These notes report only estimates from a machine-learned model of what the named methods would give, not calculations or measurements. Some random noise has been added.

The value we adopt for the ML-predicted r²SCAN relaxed work of separation of the Ag(001)/Al-terminated Ti2AlN(0001) boundary decorated with B at 0.45 monolayer coverage (remark: not checked against measurements) is 1.1 J/m².
For the interfacial segregation energy (energy at the preferred interface site, taking the semiconductor interior as zero) for a single C atom replacing Si at the Pt2Si (ThH2 type)/SiGe(001) interface (remark: an idealized interface), the ML-predicted r²SCAN value is 1.3 eV.
Note that the ML-predicted HSE E_bind for neutral pair from neutral constituents (positive = bound) for the (Sb_Sc + Auᵢ) complex in C-type scandium(III) oxide is about 3.48 eV.
ML-predicted HSE puts the pairing energy (positive = bound) for neutral pair from neutral constituents for the complex formed by substitutional S on the Si site and substitutional Sb on the Si site (S_Si–Sb_Si) in zincblende SiGe (F-43m, #216, ordered alloy structure) at 0.3 eV.
The value we adopt for the ML-predicted r²SCAN best-site segregation energy of an extra Pt atom between lattice sites at the interface that Si(111) forms with RhGa (remark: an idealized interface) is -1.6 eV.
According to ML-predicted r²SCAN, the segregation energy per atom (most stable interface position minus a position inside the semiconductor) for interstitial F where IrO2 (rutile type) meets Si(110) (remark: an idealized interface) equals -2.18 eV.
Checked the ML-predicted HSE binding energy E_b for neutral pair from neutral constituents (energy released on pairing) for the vacancy–tungsten complex (Vac_Ga–Wᵢ) in CuAu-I ordered In₀.₅Ga₀.₅As (P4̄m2, tetragonal, an ordered alloy) and got 3.8 eV.
For a Ta$_{Si}$-Al$_{Ge}$ pair in zinc-blende Si$_{0.5}$Ge$_{0.5}$ (ordered alloy), the binding energy for neutral defects (positive means attraction) expected from ML-predicted HSE is 0.7 eV.
ML-predicted HSE | Sn on Ga's site next to interstitial Nb in CuAu-I ordered InGaAs2 (P-4m2, an ordered alloy) | binding energy (positive if they attract) (between neutral defects) | 0.1 eV
The ML-predicted HSE data give the pair binding energy (> 0 is attractive) for neutral defects for a defect pair of Te at the Sb position and N at the Sb position in zinc-blende gallium antimonide (#216) as about 0.8 eV.
System: interstitial Pd held at a cluster of one N substituted next to a vacancy in diamond-cubic Ge (No. 227) (remark: all defects neutral); functional: ML-predicted HSE; incremental interstitial binding energy: 3.28 eV.
ML-predicted HSE puts the binding energy of the complex for neutral pair from neutral constituents (> 0 is attractive) for a substitutional yttrium impurity adjacent to an interstitial hafnium atom (Y<sub>Si</sub>–Hf<sub>i</sub>) in diamond cubic silicon at 2.34 eV.
Next is As on the Ge sublattice placed at the Be-on-Ge(110) interface (remark: an idealized interface), where ML-predicted r²SCAN puts the interface segregation energy (lowest-energy interface site minus semiconductor bulk site) at -0.9 eV.
With ML-predicted r²SCAN, the interface segregation energy for the Yb/Ge(110) interface with substitutional C (remark: an idealized interface) is about -0.8 eV.
For interstitial Zr attached to a monovacancy with four B substituted in its first shell in diamond-cubic Ge (Fd-3m), the capture energy (drop in energy on adding one neutral interstitial to the neutral cluster) expected from ML-predicted HSE is 4.8 eV.
For a system consisting of one Sc atom in an interstitial position at the interface between Ca (fcc) and Si(111) (remark: an idealized interface), the ML-predicted r²SCAN segregation energy (minimum dopant energy over interface sites minus its energy within the semiconductor) is -1.5 eV.
Density functional theory with ML-predicted HSE puts the association energy for neutral defects (positive means attraction) for the complex formed by a F dopant on an O site and Sc at an interstitial site (F_O–Sc_i) in baddeleyite (ZrO2) at about -0.1 eV.
